- ML GaTe in contact with Pd(110): ML-r2SCAN+rVV10 unrelaxed work of separation 1.57 J/m²
- C17H15NNiO5S (P-1, triclinic): ML-hybrid DFT (HSE06) estimated band gap 3.53 eV
- C12H8S4 (P-1, triclinic): ML-r2SCAN+rVV10 shear modulus 5.6 GPa
- β-Al1.25In0.25Ga0.5O3/β-(AlxGa1−x)2O3 (x = 0.125) heterostructure (substrate: β-Al1.25Ga0.75O3(010)): an ML model of a dielectric-dependent hybrid+SOC (remark: this method failed a lab check) hole barrier from the first layer into the second -0.15 eV